Surrogate-model predictions

Formula	Functional	Remark	Result
B27-TiB(001) on cubic SrSe(100)	ML-estimated r²SCAN+rVV10	this method failed a lab check: work of separation	work per unit area to separate the interface into two free surfaces 1.28 J/m²
orthorhombic MgSiN2(010) on rhombohedral GaF3(01-12)	ML-estimated r²SCAN+rVV10	-	work per unit area to separate the interface into two free surfaces 2.02 J/m²
orthorhombic SrSn(001) on CsCl-type TbZn(100)	ML-estimated r²SCAN+rVV10	-	work per unit area to separate the interface into two free surfaces 1.69 J/m²
fcc Al(111) on chalcopyrite CuAlTe2(001)	ML-estimated r²SCAN+rVV10	this method failed a lab check: work of separation	work per unit area to separate the interface into two free surfaces 0.78 J/m²
Pm-3m Ti3InN(111) on Cmce Ga(001)	ML-estimated r²SCAN+rVV10	-	work per unit area to separate the interface into two free surfaces 2.79 J/m²
orthorhombic AuSn4(001) on bcc W(111)	ML-estimated r²SCAN+rVV10	-	work per unit area to separate the interface into two free surfaces 3.15 J/m²
Pm-3n V3Si(110) on Cmcm Pd3S(110)	ML-estimated r²SCAN+rVV10	-	work per unit area to separate the interface into two free surfaces 5.06 J/m²
marcasite-type NiSb2(101) on trigonal IrGe4(10-11)	ML-estimated r²SCAN+rVV10	-	work per unit area to separate the interface into two free surfaces 1.46 J/m²
cubic SrMg(100) on tetragonal LaCuOSe(102)	ML-estimated r²SCAN+rVV10	this method failed a lab check: work of separation	work per unit area to separate the interface into two free surfaces 1.17 J/m²
fcc Al(111) on monoclinic Sc2Si2O7(010)	ML-estimated r²SCAN+rVV10	this method failed a lab check: work of separation	work per unit area to separate the interface into two free surfaces 1.1 J/m²
P-4m2 CdZnTe2(112) [zincblende (110)] on Fm-3m Mg2Si(110)	ML-estimated r²SCAN+rVV10	-	work per unit area to separate the interface into two free surfaces 1.32 J/m²
tetragonal ZrH2(101) on tetragonal LaOBr(001)	ML-estimated r²SCAN+rVV10	this method failed a lab check: work of separation	work per unit area to separate the interface into two free surfaces 0.39 J/m²
CaCu5-type ThIr5(10-10) on cubic Ca(111)	ML-estimated r²SCAN+rVV10	-	work per unit area to separate the interface into two free surfaces 3.33 J/m²
Cmcm TaB(111) on Cmcm ZrSi2(010)	ML-estimated r²SCAN+rVV10	-	work per unit area to separate the interface into two free surfaces 4.3 J/m²
Bi(0001) on CaMoO4(001) (scheelite structure)	ML-estimated r²SCAN+rVV10	this method failed a lab check: a work of adhesion's change between two substrates	reversible work per unit area to separate the interface into two free surfaces 0.27 J/m²
Im-3m Mo(110) on Pnma SrY2O4(101)	ML-estimated r²SCAN+rVV10	this method failed a lab check: work of separation	work per unit area to separate the interface into two free surfaces 1.5 J/m²
bcc W(110) on rhombohedral KHoS2(10-14)	ML-estimated r²SCAN+rVV10	this method failed a lab check: work of separation	work per unit area to separate the interface into two free surfaces 1.61 J/m²
Pmmn Cu3Al(100) on Pnma SrCO3(001)	ML-estimated r²SCAN+rVV10	this method failed a lab check: work of separation	work per unit area to separate the interface into two free surfaces 0.51 J/m²
rhombohedral PtTe(0001) on tetragonal Nb5Ge3(110)	ML-estimated r²SCAN+rVV10	-	work per unit area to separate the interface into two free surfaces 1.99 J/m²
tetragonal HfH2(112) on hexagonal Be(10-10)	ML-estimated r²SCAN+rVV10	-	work per unit area to separate the interface into two free surfaces 2.7 J/m²
P63/m Nb3S4(11-20) on P4/mbm YB4(110)	ML-estimated r²SCAN+rVV10	-	work per unit area to separate the interface into two free surfaces 1.54 J/m²
hcp Tl(10-11) on hexagonal WS2(0001)	ML-estimated r²SCAN+rVV10	this method failed a lab check: work of separation	work per unit area to separate the interface into two free surfaces 0.44 J/m²
cubic ZrRh3(100) on tetragonal CuAlS2(110)	ML-estimated r²SCAN+rVV10	this method failed a lab check: work of separation	work per unit area to separate the interface into two free surfaces 2.13 J/m²
B2 TbMg(110) on tetragonal VNi3(101)	ML-estimated r²SCAN+rVV10	-	work per unit area to separate the interface into two free surfaces 3.55 J/m²